# A fitted model's guesses for real and hypothetical materials (not simulated directly)

formula & symmetry & case & method & remark & result \\
\hline
Al₂O₃/largely disordered OsAl interface & - & - & ML-DFT (r2SCAN) & a learned potential made the glass & unrelaxed work of separation 2.76 J/m² \\
ZrSiS contact to 1L-arsenene & - & - & ML-r2SCAN+rVV10 & - & unrelaxed work of separation 0.27 J/m² \\
tetragonal ordered ZnTe₀.₅S₀.₅ & P4₁2₁2, No. 92 & - & ML-r2SCAN+rVV10 & - & mean lattice thermal conductivity with one isotope of each element at 300 K by the Boltzmann equation in r2SCAN 8.1 W/(m K) \\
tetragonal SmAuSb₂ & P4/nmm, No. 129 & - & ML-r2SCAN+rVV10 & - & shear modulus 32.4 GPa \\
Rh(111) coating on scheelite-structured LiYF₄(112) & - & - & ML-r2SCAN+rVV10 with HSE06 band edges & - & electron barrier 4.57 eV \\
Sr2Cu2GaLaO7 & Ima2 & - & ML-DFT (r2SCAN) & - & hole mass 0.58 m_e \\
RbCaF₃(100) [Pm3̄m] with a Ru₅Si₃(100) [Pbam] overlayer & - & - & ML-r2SCAN+rVV10 with HSE06 band edges & this method failed a lab check & electron barrier 3.08 eV \\
monoclinic SrZnBe₂F₈ & P2₁, No. 4 & - & ML-DFT (r2SCAN) & - & hole mass 16.9 m_e \\
tetragonal Cd₃BeS₄ & I4̄2m, No. 121 & temperature: 300 & ML-r2SCAN+rVV10 & - & mean lattice thermal conductivity with one isotope of each element at 300 K by the Boltzmann equation in r2SCAN 6.8 W/(m K) \\
orthorhombic Ba₂CdSe₃ & Pnma, No. 62 & (2 0 1) facet & ML-r2SCAN+rVV10 & - & ionization potential 4.49 eV \\
hexagonal zirconium & P6₃/mmc, No. 194 & dilute Ag solute & ML-DFT (r2SCAN) & - & heat of solution from its element 0.29 eV \\
Ba4BiAs2 & I-42d & - & ML-r2SCAN+rVV10 & - & plasma frequency 1.46 eV \\
tetragonal Y₅CSe₄ & I4/mmm, No. 139 & neutral Se vacancy (V_Se), Se-rich & ML-DFT (r2SCAN) & - & defect formation energy 4.44 eV \\
triclinic ordered Rb₀.₅Li₀.₅NO₃ & P1̄, No. 2 & (0 0 1) facet & ML-DFT (r2SCAN) & - & surface energy 0.14 J/m² \\
melt-quenched amorphous Sb₄₄Te₃₆Se₂₀ (at.%) & - & - & ML-r2SCAN+rVV10 & a learned potential made the glass & formation energy -0.04 eV/atom \\
triclinic ordered Mg₀.₇₅Zn₀.₂₅Cu₂SiSe₄ & P1̄, No. 2 & - & ML-r2SCAN and r2SCAN+rVV10 & - & static permittivity 9.5 \\
NiAl on 6H-SiC(000-1) & - & - & ML-r2SCAN with HSE06 band edges & this method failed a lab check & electron barrier 1.27 eV \\
triclinic Sr₄GdScGa₂O₁₀ & P1̄, No. 2 & interstitial Cl atom (Clᵢ), in the growth that favours it most & ML-r2SCAN with HSE06 band edges & further charges may be stable & formation energy with Fermi level in mid gap 2.87 eV \\
ZnO(101̄0) covered by HfRu & - & - & ML-r2SCAN with HSE06 band edges & this method failed a lab check & electron barrier -0.21 eV \\
InP(001) covered by ZrAl₃ & - & - & ML-DFT (r2SCAN) & - & interface energy 0.64 J/m² \\
monoclinic Eu₂ScTaO₆ & C2/m, No. 12 & - & ML-r2SCAN+U & - & hole mass 23.3 m_e \\
Ca2TmTaO6 & Imm2 & - & ML-DFT (r2SCAN) & - & hole mass 2.09 m_e \\
hexagonal trimagnesium dinitride & P6₃/mmc, No. 194 & (101̄0) facet, from the bulk band edges & ML-DFT (r2SCAN) & - & ionization potential 4.13 eV \\
orthorhombic CeCrCo₂ & Cmcm, No. 63 & neutral Cr vacancy (V_Cr), Cr-rich & ML-DFT (r2SCAN) & - & defect formation energy 1.07 eV \\